These calculated values have been blurred a little, so none is exact.

Going by approximate r²SCAN, the segregation energy (from the interior of In0.5Al0.5P) for S replacing P at the interface between In0.5Al0.5P and the In0.5Ga0.5P(001) substrate (1.55×10¹⁴ cm⁻²) should be 0.05 eV.
Approximate HSE06 | O as an interstitial at the interface of GaAs on Ge(001) (1.55×10¹⁴ per cm²) (remark: a nearly equal site gives another shift) | segregation energy (from the interior of GaAs) | -0.5 eV
The approximate HSE06 + spin-orbit coupling functional places the shift of the electron barrier for S_Si at the a-Ti0.33(Si,Ge)0.67/Si0.5Ge0.5 contact (sample 4, plane 4, site 1, neighbours: 1 Ge, 3 Si) at -0.4 eV.
The approximate HSE06 + spin-orbit coupling number for the segregation energy from the bulk of In-doped a-Ti0.50Si0.50/Si contact sample 11 (dopant on Si site 1, layer 1, coordination: 3 Ti + 3 Si) is -2.0 eV.
The table lists the approximate HSE06 + spin-orbit coupling electron barrier from the first layer into the second for the GaAs0.875P0.125–GaAs heterointerface (substrate: GaAs0.875P0.125(001)) as about -0.2 eV.
Density functional theory with approximate HSE06 puts the transition level above valence band (0/-1) for the As-C pair (As_B–C_As) in cubic BAs (remark: As_B–C_As(0) can rearrange into a lower defect; As_B–C_As can rearrange into a lower defect) at 1.78 eV.
Approximate HSE06 | the Sn-vacancy pair (Sn_Ga–Vac_N) in α-GaN | binding energy (positive if they attract) (Fermi level at mid-gap) | about 0.49 eV
Within approximate r²SCAN, the lowest energy found relative to the nearest pair (charge -3, 4.75 Å apart) for F on O's site next to a vacancy of Zr in HfZrO4 (Pc, an ordered alloy) (remark: F_O–v_Zr can rearrange into a lower defect) comes to 0.88 eV.
Approximate r²SCAN segregation energy per defect for the Σ5(210) Cu tilt boundary decorated with S at the open substitutional site: about -1.11 eV.
The approximate r2SCAN+rVV10 with HSE06 band edges functional places the hole barrier from the lower sheet into the upper for a vertical PtO2/SnSb2Te4 heterostructure of monolayers (remark: this method failed a lab check: barrier for holes) at about 2.65 eV.
For a system consisting of a cubic ErSb(100) contact on orthorhombic Mg2SiO4(100) (remark: this method failed a lab check: a barrier's change between two metals on one substrate; 4f levels left out), the approximate r2SCAN+rVV10 with HSE06 band edges electron barrier is about 2.74 eV.
The short answer is that the approximate r²SCAN activation energy of diffusion for vacancy-mediated Cu diffusion on the Ag sublattice in fcc Ag (Fm-3m, no. 225) is 1.5 eV.
Method: approximate r²SCAN; property: upper bound on the migration barrier (within the (0 0 1) plane); structure: vacancy-mediated S diffusion on the O sublattice in β-Ga2O3 (C2/m, no. 12, q=0); value: 3.91 eV.
As for Mg on Zr's site in monoclinic ZrO2 (P21/c) (remark: the host may rearrange around Mg_Zr(+2); the host may rearrange around Mg_Zr(+1)), the transition level above valence band (+2/+1) with approximate HSE06 comes out at about 0.3 eV.
We consider I4/mmm Ca4As2O(001) on Fd-3m MgSc2S4(100), for which the approximate r2SCAN+rVV10 work of separation is about 1.12 J/m².
